# Properties predicted by machine learning for known or invented materials

rhombohedral perovskite-type LaAlO3(10−14)–Pt(001) interface by ML-r2SCAN+rVV10 with HSE06 band edges -> n-type SBH 2.37 eV
wolframite-type InTaO4(010)–V(110) interface by ML-r2SCAN+rVV10 with HSE06 band edges -> n-type SBH 1.08 eV
X2 oxyorthosilicate-type Y2SiO5(001)–Pt(111) interface by ML-r2SCAN+rVV10 with HSE06 band edges -> n-type SBH 4.21 eV
scheelite-type CaMoO4(112)–Pb(001) interface by ML-r2SCAN+rVV10 with HSE06 band edges -> n-type SBH 0.57 eV
rock salt-type SrO(110)–Al3Sc(111) interface by ML-r2SCAN+rVV10 with HSE06 band edges -> n-type SBH 0.86 eV
Ni(111) on ZnO(11−20) (wurtzite structure) by ML-r2SCAN+rVV10 with HSE06 band edges -> n-type SBH 0.20 eV
rhombohedral oxyfluoride-type YOF(0001)–Cu(001) interface by ML-r2SCAN+rVV10 with HSE06 band edges -> n-type SBH 3.02 eV
ZrO2-ended cubic perovskite-type BaZrO3(001)–Ir(111) interface by ML-r2SCAN+rVV10 with HSE06 band edges -> n-type SBH 2.27 eV
La(111) on Ca-ended CaSnO3(010) (orthorhombic perovskite structure) by ML-r2SCAN+rVV10 with HSE06 band edges -> n-type SBH -0.05 eV
Ir(001) on Nb2O5(110) (B-type pentoxide structure) by ML-r2SCAN+rVV10 with HSE06 band edges -> n-type SBH 1.36 eV
andalusite-type Al2SiO5(001)–Pd(001) interface by ML-r2SCAN+rVV10 with HSE06 band edges -> n-type SBH 4.09 eV
Ni(111) on WO3(001) (monoclinic tungsten trioxide structure) by ML-r2SCAN+rVV10 with HSE06 band edges -> n-type SBH 0.23 eV
rutile-type MgF2(100)–Au(111) interface by ML-r2SCAN+rVV10 with HSE06 band edges -> n-type SBH 3.25 eV
monoclinic tungsten trioxide-type WO3(−101)–Sn(100) interface by ML-r2SCAN+rVV10 with HSE06 band edges -> n-type SBH 0.00 eV
Al-ended γ-LiAlO2-type LiAlO2(101)–Mg(0001) interface by ML-r2SCAN+rVV10 with HSE06 band edges -> n-type SBH 2.17 eV
Ag(111) on LiYF4(101) (scheelite structure) by ML-r2SCAN+rVV10 with HSE06 band edges -> n-type SBH 4.19 eV
lithium metasilicate-type Li2SiO3(100)–Ru(0001) interface by ML-r2SCAN+rVV10 with HSE06 band edges -> n-type SBH 3.27 eV
valentinite-type Sb2O3(100)–Bi(0001) interface by ML-r2SCAN+rVV10 with HSE06 band edges -> n-type SBH 1.35 eV
trigonal boria-type B2O3(01−11)–Ni(001) interface by ML-r2SCAN+rVV10 with HSE06 band edges -> n-type SBH 3.30 eV
Ga(010) on MoO3(100) (molybdite structure) by ML-r2SCAN+rVV10 with HSE06 band edges -> n-type SBH 0.28 eV
olivine-type BeAl2O4(100)–Ti(0001) interface by ML-r2SCAN+rVV10 with HSE06 band edges -> n-type SBH 4.00 eV
Cu3Au(111) on TiO2(101) (anatase structure) by ML-r2SCAN+rVV10 with HSE06 band edges -> n-type SBH 0.17 eV
orthorhombic perovskite-type NaTaO3(001)–NiAl(110) interface by ML-r2SCAN+rVV10 with HSE06 band edges -> n-type SBH 0.09 eV
rutile-type SnO2(101)–Tl(0001) interface by ML-r2SCAN+rVV10 with HSE06 band edges -> n-type SBH -0.25 eV